Surrogate-model predictions

Pm-3m FeNi3(111)/I-42d SiO2(101) junction; ML-estimated r²SCAN+rVV10 (remark: this method failed a lab check: work of separation); work per unit area to separate the interface into two free surfaces: 2.15 J/m2
P-6m2 WC(10-10)/P4/mmm FePt(001) junction; ML-estimated r²SCAN+rVV10; work per unit area to separate the interface into two free surfaces: 4.95 J/m2